Estimates, from a fitted model

# ML-estimated E_g [eV]; ML-estimated θ_D [K]; ML-estimated T_m [K]; ML-estimated bulk modulus B [GPa]
O6 S1 Sr2 Zn1 | 5.6, 410, 1488, 110
Hf0.11Ti0.89Se2 | 0.08, 227, 1396, 39.3
K9Sc3AsCl21 | 4.0, 224, 825, 17.5
Br1 Cl3 La4 O4 (P4/nmm) | 5.5, 301, 1821, 74
Ba3As3ClO10 (Pca21) | 4.9, 308, 1436, 59
potassium triiodide | 1.7, 97.0, 509, 7.3
As5 Cl6 F15 O6 | 4.2, 171, 260, 9.6
Sr4Sb2(Se2O7)3 | 4.1, 293, 1180, 45.9
Dy1 Ge1 K1 S4 | 3.1, 227, 1285, 28.5
CrFe(NdO3)2 | 1.9, 486, 2239, 179
Er2 Sr1 Te4 | 1.5, 183, 1696, 42.7
Sr3In2Cl2O5 | 3.7, 336, 1653, 85
Cl3 Ga1 O9 | 6.7, 272, 443, 21.6
As1 Cd1 Rb1 | 0.42, 192, 1098, 28.7
Fe4V1.92Ta0.08O9 | 1.0, 472, 1640, 147
RbLa0.3Nd0.7Se2 | 2.9, 206, 1597, 35.2
B1 Cl2 Na1 O3 Zn2 | 6.2, 262, 1027, 30.6
K1 N1 O5 W1 | 3.4, 245, 836, 34.2
B2 Ba4 O10 S1 | 4.6, 304, 1674, 65
Bi1 H1 Hg1 K2 S4 | 2.1, 165, 831, 21.5
Cd3P1.86As0.14 | 0.56, 222, 1093, 64
CsGdCd0.1Zn0.9S3 | 3.6, 215, 1551, 32.7
Bi12TiS20 | 1.2, 193, 1021, 38.4
TlCu2PS4 (Pmn21) | 2.3, 262, 987, 58